Estimated by a model fitted to DFT

| crystal | space group | system | method | result |
|---|---|---|---|---|
| α-quartz SiO2 | P3221 | Se on O's site next to a vacancy of Si | estimated HSE | pairing energy for neutral defects (> 0 is attractive) 6.75 eV |
| 2H-tungsten diselenide | - | W–Ti complex (W_Se–Ti_W) | ML-estimated HSE | pairing energy for neutral defects (> 0 is attractive) 0.12 eV |
| cubic cadmium telluride | - | O–F complex (O_Te–F_Te) | ML-HSE | pairing energy for (F_Te-O_Te)′ formed from F_Te′ + O_Te^{×} (> 0 is attractive) 0.37 eV |
| wurtzite ZnO | P63mc | Nb on Zn's site next to Nb on Zn's site | ML-predicted HSE | pairing energy for Fermi level at the valence band maximum (> 0 is attractive) -3.64 eV |
| monoclinic hafnia | P21/c, No. 14 | Y–Be complex (Y_Hf–Be_Hf) | estimated HSE | pairing energy for (Be_Hf-Y_Hf)^{•} formed from Be_Hf^{•} + Y_Hf^{×} (> 0 is attractive) 1.39 eV |
| wurtzite aluminum nitride | P63mc, No. 186 | Na–Sc complex (Na_i–Sc_Al) | ML-HSE | pairing energy for Fermi level at the conduction band minimum (> 0 is attractive) 0.84 eV |
| monoclinic zirconium dioxide | P21/c, No. 14 | F–B complex (F_O–B_Zr) | ML-estimated HSE | pairing energy for neutral defects (> 0 is attractive) 4.81 eV |
| rutile SnO2 | P4_2/mnm | complex of F at the O position and Re at the Sn position | surrogate HSE | pairing energy for Fermi level in the middle of the gap (> 0 is attractive) -1.09 eV |
| zinc blende aluminum arsenide | - | Cl–Te complex (Cl_i–Te_As) | estimated HSE | pairing energy for neutral defects (> 0 is attractive) 1.61 eV |
| 3C-SiC | F-43m | Cd on C's site next to N on C's site | ML-estimated HSE | pairing energy for (Cd_C-N_C)^{×} formed from Cd_C′ + N_C^{•} (> 0 is attractive) 0.93 eV |
| diamond (carbon) | - | P–Mo complex (P_C–Mo_C) | ML-HSE | pairing energy for (Mo_C-P_C)^{×} formed from Mo_C^{×} + P_C^{×} (> 0 is attractive) 1.14 eV |
| corundum (aluminum oxide) | - | F–Be complex (F_i–Be_Al) | estimated HSE | pairing energy for (Be_Al-F_i)^{••} formed from Be_Al^{•} + F_i^{•} (> 0 is attractive) 0.93 eV |
| alpha-stannous oxide | P4/nmm, No. 129 | Be–Al complex (Be_Sn–Al_Sn) | estimated HSE | pairing energy for neutral defects (> 0 is attractive) 0.23 eV |
| α-quartz GeO2 | P3121 | Br on O's site next to W on Ge's site | ML-HSE | pairing energy for (Br_O-W_Ge)′ formed from Br_O^{×} + W_Ge^{×} + e⁻ (> 0 is attractive) 0.74 eV |
| antiferrodistortive STO | - | F–Ca complex (F_i–Ca_Sr) | ML-HSE | pairing energy for neutral defects (> 0 is attractive) 0.03 eV |
| sphalerite (zinc sulphide) | - | C–Ti complex (C_i–Ti_Zn) | surrogate HSE | pairing energy for (Ti_Zn-C_i)^{•} formed from Ti_Zn^{•} + C_i^{×} (> 0 is attractive) 0.96 eV |
| zinc blende Si0.5Ge0.5 | F-43m, No. 216 | P–I complex (P_Ge–I_Ge), an ordered alloy | surrogate HSE | pairing energy for (I_Ge-P_Ge)^{••} formed from I_Ge^{•} + P_Ge^{•} (> 0 is attractive) 0.05 eV |
| ceria (CeO2) | Fm-3m | Ga on O's site next to Mg on Ce's site | ML-estimated HSE | pairing energy for (Ga_O-Mg_Ce)^{•••••} formed from Ga_O^{•••••} + Mg_Ce^{×} (> 0 is attractive) 2.06 eV |
| beta-gallium(III) oxide | - | Li–Cu complex (Li_i–Cu_i) | ML-predicted HSE | pairing energy for neutral defects (> 0 is attractive) 0.93 eV |
| h-BN | P63/mmc | Ga on B's site next to Hf on B's site | ML-predicted HSE | pairing energy for (Ga_B-Hf_B)′ formed from Ga_B^{×} + Hf_B′ (> 0 is attractive) 1.1 eV |
| wurtzite GaN | P63mc | C on Ga's site next to F on N's site | ML-estimated HSE | pairing energy for (C_Ga-F_N)^{•••} formed from C_Ga^{•} + F_N^{••} (> 0 is attractive) 0.68 eV |
| 2H-molybdenum disulphide | - | Re–Br complex (Re_Mo–Br_S) | ML-HSE | pairing energy for neutral defects (> 0 is attractive) 0.11 eV |
| zircon-type hafnium orthosilicate | - | vacancy–Al complex (Va_Hf–Al_Si) | ML-HSE | pairing energy for neutral defects (> 0 is attractive) 1.17 eV |
| CuAu-I ordered InGaAs2 | P-4m2 | Mg on In's site next to Zn on Ga's site, an ordered alloy | ML-estimated HSE | pairing energy for neutral defects (> 0 is attractive) -0.07 eV |
| ordered Hf0.5Zr0.5O2 | Pc, No. 7 | W–Ta complex (W_Zr–Ta_Hf), an ordered alloy | estimated HSE | pairing energy for Fermi level at the host's own trapped hole's level (> 0 is attractive) 0.03 eV |
| 2H-tungsten disulphide | P63/mmc, No. 194 | O–vacancy complex (O_i–Va_W) | estimated HSE | pairing energy for (Va_W-O_i)′ formed from Va_W′ + O_i^{×} (> 0 is attractive) 1.13 eV |
| bixbyite yttria | - | Sb–Li complex (Sb_Y–Li_Y) | ML-estimated HSE | pairing energy for (Li_Y-Sb_Y)^{••} formed from Li_Y^{×} + Sb_Y^{••} (> 0 is attractive) 0.74 eV |
| zinc-blende InP | F-43m | B on In's site next to Zr on In's site | ML-predicted HSE | pairing energy for (B_In-Zr_In)^{•} formed from B_In^{×} + Zr_In^{•} (> 0 is attractive) -0.02 eV |
| diamond cubic silicon | - | F–Na complex (F_i–Na_Si) | surrogate HSE | pairing energy for (Na_Si-F_i)^{•} formed from Na_Si^{×} + F_i^{•} (> 0 is attractive) 1.48 eV |
| IGZO | P2/m, No. 10 | Cr–Hf complex (Cr_i–Hf_Zn), an ordered alloy | surrogate HSE | pairing energy for (Hf_Zn-Cr_i)^{••} formed from Hf_Zn^{••} + Cr_i^{×} (> 0 is attractive) 0.32 eV |
| rutile titania | P42/mnm, No. 136 | Mg–Hf complex (Mg_Ti–Hf_Ti) | ML-estimated HSE | pairing energy for (Hf_Ti-Mg_Ti)^{×} formed from Hf_Ti^{×} + Mg_Ti^{×} (> 0 is attractive) 0.05 eV |
| fluorite calcium fluoride | - | La–B complex (La_Ca–B_Ca) | surrogate HSE | pairing energy for Fermi level in the middle of the gap (> 0 is attractive) 0.08 eV |